Predictions of a model fitted to DFT

We ran ML-r2SCAN meta-GGA on La solute in Ru at 800 K and found that its free energy of grain boundary segregation is -1.59 eV. When YPtAuZn (#216) is calculated with ML-r2SCAN meta-GGA, the bulk modulus is 120 GPa. When MgNiIrSn (#216) is calculated with ML-r2SCAN meta-GGA, the unscreened plasma frequency is 5.92 eV. When a (0 0 1)-oriented surface of Li₂MoS₄ (#121) is calculated with ML-r2SCAN+D4, the ionisation energy is 6.51 eV. When a-SiO₂/(Ta,Sm)O_x/a-HfO₂ (Ta:Sm = 75:25 in the interlayer) is calculated with ML-r2SCAN meta-GGA (remark: a learned potential made the glass; this method failed a lab check; the HfO2 is largely crystalline), the shift in threshold voltage is -0.194 V. We ran ML-HSE06 hybrid DFT on amorphous Ge33As18S49 (remark: a learned potential made the glass) and found that its estimated electronic band gap ignoring tail states is 2.26 eV. We ran ML-r2SCAN0 on zinc aluminum telluride (ZnAl₂Te₄) (#31) and found that its estimated E_g is 3.16 eV. When AgSnGe2Te4 (P2/m) is calculated with ML-r2SCAN+rVV10, the heat of formation is -0.10 eV/atom. When the (0001) surface of CdGa4P4Se (R3m) (from the bulk band edges) is calculated with ML-r2SCAN meta-GGA, the ionisation energy is 4.66 eV. We ran ML-r2SCAN+U on Ti5W7S20(PS4)8 (P-1) and found that its estimated E_g is 1.31 eV. We ran ML-r2SCAN meta-GGA on a neutral missing Os atom in LaOs₄Te₁₂ (#204) (μ_Os at the Os-rich limit) and found that its defect formation energy is 0.45 eV. When Tl₂MgTe₄ (#227) is calculated with ML-HSE06 hybrid DFT, the estimated E_g is 0.07 eV.